ML-r2SCAN gives TmSi2Sn (space group P6_3/mmc) an imaginary dielectric function ε2 (interband only) at 3 eV of 18.6. ML-r2SCAN gives MoMgGa3 (space group P4mm) an imaginary dielectric function ε2 (interband only) at 3 eV of 23.7. ML-r2SCAN gives ScCrSiSbRh5 (space group P4/nmm) an imaginary dielectric function ε2 (interband only) at 3 eV of 16.2. ML-r2SCAN predicts that Se5Ag (space group P4/mmm) has an imaginary dielectric function ε2 (interband only) at 3 eV of 8.9. ML-r2SCAN gives SrAuPb (space group P63/mmc) an imaginary dielectric function ε2 (interband only) at 3 eV of 7.78. ML-r2SCAN+rVV10 predicts that Ba4Sr2Sn3Ge3Pt8 (space group P-3m1) has an imaginary dielectric function ε2 (interband only) at 3 eV of 8.0. ML-r2SCAN predicts that Ca8Sc3MnCu2Ni8 (space group P-62m) has an imaginary dielectric function ε2 (interband only) at 3 eV of 9.7. ML-r2SCAN gives Sc3NiZn3Ge2 (space group P-62m) an imaginary dielectric function ε2 (interband only) at 3 eV of 16.8. ML-r2SCAN gives Ti12Cu2Ni6AuS3 (space group C2/m) an imaginary dielectric function ε2 (interband only) at 3 eV of 16.8. ML-r2SCAN gives Y3Mg2Ru (space group P4/mmm) an imaginary dielectric function ε2 (interband only) at 3 eV of 10.7. ML-r2SCAN predicts that Sc4RePt3 (space group Pmmm) has an imaginary dielectric function ε2 (interband only) at 3 eV of 7.8. ML-r2SCAN+U predicts that AgNiF2 (space group R-3m) has an imaginary dielectric function ε2 (interband only) at 3 eV of 0.88.